Machine-learning estimates, not calculations

{"compound": "anatase (titanium dioxide)", "system": "Zn_{Ti}–Se_{O}", "method": "ML-DFT-HSE06", "remark": "shallow levels aren't counted", "(+4/+2) transition level below the conduction band [eV]": 2.03}